{"formula": "SnTe (100)/hexagonal C (0001)", "xc": "ML-r2SCAN+rVV10", "remark": "this method failed a lab check", "W_sep [J/m²]": 0.34}